tetragonal BaPt₂ZnCr [I-4m2, no. 119]
functional: ML-DFT-r2SCAN
remark: probably metallic, and in good metals electrons carry most of the heat
minimum lattice thermal conductivity κ_min: 0.499 W/m·K

Mg3Ni2In [Fd-3m]
functional: ML-DFT-r2SCAN
remark: probably metallic, and in good metals electrons carry most of the heat
minimum lattice thermal conductivity κ_min: 0.94 W/m·K

hexagonal LaAgSn [P-6m2, no. 187]
functional: ML-DFT-r2SCAN
remark: probably metallic, and in good metals electrons carry most of the heat
minimum lattice thermal conductivity κ_min: 0.507 W/m·K

orthorhombic BaCu₂Ge₂O₇ [Pnma, no. 62]
functional: ML-DFT-r2SCAN
minimum lattice thermal conductivity κ_min: 1.00 W/m·K

monoclinic Ta₅V₂Se₁₆ [C2/m, no. 12]
functional: ML-r2SCAN+rVV10
remark: probably metallic, and in good metals electrons carry most of the heat
minimum lattice thermal conductivity κ_min: 0.434 W/m·K

ZnAl2Te3S [P1]
functional: ML-r2SCAN+rVV10
minimum lattice thermal conductivity κ_min: 0.521 W/m·K

VIr2 [I41/amd]
functional: ML-DFT-r2SCAN
remark: probably metallic, and in good metals electrons carry most of the heat
minimum lattice thermal conductivity κ_min: 1.13 W/m·K

tetragonal FePt₅Zn₂ [I4/mmm, no. 139]
functional: ML-DFT-r2SCAN
remark: probably metallic, and in good metals electrons carry most of the heat
minimum lattice thermal conductivity κ_min: 0.826 W/m·K

hexagonal Lu₆WSb₂ [P-62m, no. 189]
functional: ML-DFT-r2SCAN
remark: probably metallic, and in good metals electrons carry most of the heat
minimum lattice thermal conductivity κ_min: 0.493 W/m·K

CaIrMnN2 [I-4m2]
functional: ML-DFT-r2SCAN
remark: probably metallic, and in good metals electrons carry most of the heat
minimum lattice thermal conductivity κ_min: 1.04 W/m·K

AlZnFePRh4 [P-3m1]
functional: ML-DFT-r2SCAN
remark: probably metallic, and in good metals electrons carry most of the heat
minimum lattice thermal conductivity κ_min: 1.22 W/m·K

BaLaSP [Pca21]
functional: ML-DFT-r2SCAN
minimum lattice thermal conductivity κ_min: 0.507 W/m·K

BaCo2In [R-3m]
functional: ML-DFT-r2SCAN
remark: probably metallic, and in good metals electrons carry most of the heat
minimum lattice thermal conductivity κ_min: 0.483 W/m·K

rhombohedral La₂ScBiO₆ [R3, no. 146]
functional: ML-DFT-r2SCAN
minimum lattice thermal conductivity κ_min: 0.94 W/m·K

trigonal TiAlBi₂₁Pd₇ [P-3m1, no. 164]
functional: ML-DFT-r2SCAN
remark: probably metallic, and in good metals electrons carry most of the heat
minimum lattice thermal conductivity κ_min: 0.343 W/m·K

orthorhombic SrYNi₄In₂ [Pmm2, no. 25]
functional: ML-DFT-r2SCAN
remark: probably metallic, and in good metals electrons carry most of the heat
minimum lattice thermal conductivity κ_min: 0.685 W/m·K